Estimated by a model fitted to DFT

Task: estimate the ML-predicted HSE06 result for Mg on Al's site next to interstitial N in wurtzite AlN (P63mc) (remark: shallow levels aren't counted).
Answer: transition level ε(0/1+) measured from the VBM 1.11 eV

Q: What does surrogate HSE06 give for Ti on In's site next to interstitial Mn in InGaZnO4 (P2/m) (an ordered alloy) (remark: shallow levels aren't counted)?
A: The transition level ε(2+/3+) measured from the VBM is 1.73 eV.

Q: What does estimated HSE06 give for Mg on Al's site next to Nb on Al's site in α-Al2O3 (R-3c) (remark: shallow levels aren't counted)?
A: The transition level ε(2−/1−) measured from the VBM is 7.51 eV.

Q: What does ML-HSE06 give for a complex of manganese at an interstitial site and a selenium-on-phosphorus substitution (Mn_i–Se_P) in ZB InP (remark: shallow levels aren't counted)?
A: The transition level ε(2+/3+) measured from the VBM is 0.05 eV.

Q: What does ML-estimated HSE06 give for a complex of nickel at an interstitial site and a chlorine-on-oxygen substitution (Ni_i–Cl_O) in wurtzite ZnO (#186) (remark: shallow levels aren't counted)?
A: The transition level ε(2+/3+) measured from the VBM is 0.4 eV.

Task: estimate the surrogate HSE06 result for a complex of a carbon self-interstitial and a substitutional silicon dopant (C_i–Si_C) in cubic diamond (C) (remark: shallow levels aren't counted).
Answer: transition level ε(1−/0) measured from the VBM 3.33 eV

Q: What does estimated HSE06 give for a complex of a nitrogen-on-germanium substitution and a boron-on-silicon substitution (N_Ge–B_Si) in zinc-blende SiGe (ordered alloy structure) (remark: shallow levels aren't counted)?
A: The transition level ε(1−/0) measured from the VBM is 0.75 eV.

Task: estimate the ML-HSE06 result for a complex of beryllium at an interstitial site and a tantalum-on-silicon substitution (Be_i–Ta_Si) in β-Si3N4 (remark: shallow levels aren't counted).
Answer: transition level ε(0/1+) measured from the VBM 3.68 eV

Task: estimate the ML-predicted HSE06 result for a complex of an indium-on-gallium substitution and a chlorine-on-arsenic substitution (In_Ga–Cl_As) in ZB GaAs (remark: shallow levels aren't counted).
Answer: transition level ε(0/2+) measured from the VBM 0.89 eV

Q: What does surrogate HSE06 give for a complex of a lutetium-on-hafnium substitution and a hafnium-on-oxygen antisite defect (Lu_Hf–Hf_O) in polar orthorhombic HfO2 (#29) (remark: shallow levels aren't counted)?
A: The transition level ε(1−/0) measured from the VBM is 4.04 eV.

Task: estimate the ML-HSE06 result for Al on Ga's site next to O on P's site in zinc-blende GaP (F-43m) (remark: shallow levels aren't counted).
Answer: transition level ε(1−/1+) measured from the VBM 1.36 eV

Task: estimate the estimated HSE06 result for a complex of chromium at an interstitial site and a beryllium-on-silicon substitution (Cr_i–Be_Si) in α-quartz SiO2 (#154) (remark: shallow levels aren't counted).
Answer: transition level ε(1−/0) measured from the VBM 3.8 eV

Task: estimate the estimated HSE06 result for a complex of a tin-on-gallium substitution and a lithium-on-gallium substitution (Sn_Ga–Li_Ga) in wurtzite GaN (#186) (remark: shallow levels aren't counted).
Answer: transition level ε(1−/0) measured from the VBM 0.79 eV

Q: What does ML-estimated HSE06 give for a complex of nitrogen at an interstitial site and a silver-on-yttrium substitution (N_i–Ag_Y) in bixbyite Y2O3 (remark: shallow levels aren't counted)?
A: The transition level ε(3−/2−) measured from the VBM is 3.5 eV.

Task: estimate the estimated HSE06 result for a complex of chlorine at an interstitial site and a strontium-on-copper substitution (Cl_i–Sr_Cu) in cuprite (Cu2O) (remark: shallow levels aren't counted).
Answer: transition level ε(0/1+) measured from the VBM 0.33 eV

Q: What does ML-HSE06 give for a complex of a lithium-on-boron substitution and a carbon-on-boron substitution (Li_B–C_B) in zinc-blende BN (remark: shallow levels aren't counted)?
A: The transition level ε(1−/0) measured from the VBM is 1.12 eV.

Q: What does ML-estimated HSE06 give for a complex of nickel at an interstitial site and a substitutional gold dopant (Ni_i–Au_Si) in diamond cubic Si (remark: shallow levels aren't counted)?
A: The transition level ε(1−/0) measured from the VBM is 0.61 eV.

Q: What does ML-estimated HSE06 give for Li on Ga's site next to interstitial F in β-Ga2O3 (C2/m) (remark: shallow levels aren't counted)?
A: The transition level ε(2−/1−) measured from the VBM is 2.19 eV.

Task: estimate the ML-HSE06 result for a complex of a silicon-on-indium substitution and a beryllium-on-indium substitution (Si_In–Be_In) in cubic In2O3 (remark: shallow levels aren't counted).
Answer: transition level ε(0/1+) measured from the VBM 1.22 eV

Task: estimate the ML-predicted HSE06 result for a complex of a carbon-on-oxygen substitution and a beryllium-on-magnesium substitution (C_O–Be_Mg) in MgO (magnesium oxide) (#225) (remark: shallow levels aren't counted).
Answer: transition level ε(2+/4+) measured from the VBM 1.89 eV

Task: estimate the ML-HSE06 result for a complex of an iodine-on-oxygen substitution and a silver-on-titanium substitution (I_O–Ag_Ti) in anatase TiO2 (remark: shallow levels aren't counted).
Answer: transition level ε(2−/0) measured from the VBM 1.78 eV

Task: estimate the ML-estimated HSE06 result for the beryllium–vacancy pair (Va_Ge–Be_Ge) in diamond-cubic Ge (#227) (remark: shallow levels aren't counted).
Answer: transition level ε(3−/2−) measured from the VBM 0.63 eV

Q: What does estimated HSE06 give for a complex of a phosphorus-on-oxygen substitution and a beryllium-on-scandium substitution (P_O–Be_Sc) in cubic Sc2O3 (#206) (remark: shallow levels aren't counted)?
A: The transition level ε(0/2+) measured from the VBM is 3.12 eV.

Task: estimate the ML-predicted HSE06 result for a complex of lithium at an interstitial site and an yttrium-on-zirconium substitution (Li_i–Y_Zr) in monoclinic ZrO2 (remark: shallow levels aren't counted).
Answer: transition level ε(0/1+) measured from the VBM 0.34 eV

Task: estimate the ML-estimated HSE06 result for a complex of a scandium-on-aluminum substitution and a fluorine-on-arsenic substitution (Sc_Al–F_As) in zinc-blende AlAs (remark: shallow levels aren't counted).
Answer: transition level ε(1+/2+) measured from the VBM 0.85 eV

Task: estimate the ML-predicted HSE06 result for a complex of lithium at an interstitial site and an yttrium-on-hafnium substitution (Li_i–Y_Hf) in HfZrO4 (hafnium zirconium oxide) (#7) (ordered alloy structure) (remark: shallow levels aren't counted).
Answer: transition level ε(0/1+) measured from the VBM 0.47 eV

Q: What does ML-estimated HSE06 give for a complex of a cadmium self-interstitial and a barium-on-cadmium substitution (Cd_i–Ba_Cd) in zinc-blende CdTe (#216) (remark: shallow levels aren't counted)?
A: The transition level ε(0/2+) measured from the VBM is 1.48 eV.

Q: What does ML-estimated HSE06 give for a complex of chromium at an interstitial site and carbon at an interstitial site (Cr_i–C_i) in rutile GeO2 (remark: shallow levels aren't counted)?
A: The transition level ε(4+/6+) measured from the VBM is 0.75 eV.

Task: estimate the surrogate HSE06 result for a complex of a vacant selenium site and a lanthanum-on-tungsten substitution (Va_Se–La_W) in 2H-WSe2 (#194) (remark: shallow levels aren't counted).
Answer: transition level ε(1−/0) measured from the VBM 0.72 eV

Q: What does ML-estimated HSE06 give for a complex of nickel at an interstitial site and a carbon-on-tellurium substitution (Ni_i–C_Te) in sphalerite ZnTe (remark: shallow levels aren't counted)?
A: The transition level ε(1−/0) measured from the VBM is 0.88 eV.

Task: estimate the estimated HSE06 result for As on Zr's site next to Y on Zr's site in ZrSiO4 (I41/amd) (remark: shallow levels aren't counted).
Answer: transition level ε(0/1+) measured from the VBM 0.21 eV